* amorphous Sr oxynitride with 6% N: ML-r2SCAN with HSE06's shift (remark: a learned potential made the glass; this method failed a lab check) predicted Tauc gap 2.86 eV
* 1L Bi2Se3 supported on Al(111): ML-r2SCAN+rVV10 energy per unit area to separate the interface into unrelaxed slabs 0.49 J/m²
* AgScTe2 (100) surface (space group P2/m), from the bulk band edges: ML-r2SCAN+rVV10 ionization potential 5.15 eV
* Ba3Mg2Ga2Sn2Pd2 (space group P-6m2): ML-DFT (r2SCAN) predicted E_gap 0.00 eV
* AgLiGeBr4 (space group Imma): ML-hybrid DFT (HSE06) predicted E_gap 3.27 eV
* Ac4SbSi2O8F (space group P21/m), (101) surface: ML-DFT (r2SCAN) specific surface energy 0.80 J/m²
* chalcopyrite MgSnSb2: ML-DFT (r2SCAN) enthalpy of formation -0.20 eV per atom
* a-Si0.58Y0.36Ti0.06O1.511N0.206: ML-DFT (r2SCAN) (remark: a learned potential made the glass) predicted gap with tail states 2.96 eV
* BaMgBiF (space group P4/nmm), Zn(Mg) defect: an ML model of the study of a defect (r2SCAN+rVV10, against HSE06's band edges) (remark: further charges may be stable) defect formation energy (DFE) with E_F at the center of the band gap, under defect-favoring growth conditions 0.22 eV
* Y3Ir3Zn (space group Cmcm): ML-DFT (r2SCAN) electrical resistivity at 300 K 57 micro-ohm cm
* Al2CS (space group C222): ML-HSE06, on the structure from r2SCAN+rVV10 high-frequency dielectric constant (HSE06) 5.95
* a-Sb18Se58Te24: an ML model of a learned potential volumetric mass density 5.14 g/cm3
* ZnTe0.4375S0.5625/In0.125Al0.0625Ga0.8125As heterostructure, pseudomorphic on InP(001): ML-HSE06 + spin-orbit coupling (remark: this method failed a lab check) barrier height for electrons going from ZnS0.5625Te0.4375 to In0.125Al0.0625Ga0.8125As -0.69 eV
* Rh(Zr) alloy at 450 K: ML-DFT (r2SCAN) Gibbs energy of GB segregation -0.59 eV
* C11H11N3O4 (space group P-1), (010) surface: ML-RPBE ΔE_C (RPBE) 4.48 eV
* AlAs0.5Sb0.5/In0.625Ga0.375As on InP(110): ML-HSE06 + spin-orbit coupling (remark: this method failed a lab check) barrier height for holes going from AlAs0.5Sb0.5 to In0.625Ga0.375As -0.07 eV